ML-r2SCAN gives AgCrZrS4 (P2/m, no. 10) (at 300 K) a κ_lat (grain size 100 nm) of 1.29 W m⁻¹ K⁻¹.